Estimates from a network trained on simulations for real and hypothetical materials (not calculations):

SnZrSr2O6 (#225), V_O center / ML-HSE06 (remark: further charges may be stable) / trap level E_t − E_v (0/1−): 5.04 eV